Surrogate-model predictions

Ti$_\text{Ge}$–H$_\text{i}$ in alpha-germanium was studied in surrogate DFT-HSE06, where its binding energy E$_{b}$ for Ti$_\text{Ge}^{×}$ + H$_\text{i}^{•}$ → (Ti$_\text{Ge}$-H$_\text{i}$)$^{•}$ (positive means attraction) equals 0.34 eV.